Output of a DFT surrogate for materials that may not exist (not calculations):

[ML-r²SCAN+rVV10] amorphous Si0.73Lu0.27Ox (remark: a learned potential made the glass): E = 74 GPa
[ML-r²SCAN] Ta5N6 [P63/mcm]: α_V/3 at room temperature = 5.8 ×10⁻⁶ K⁻¹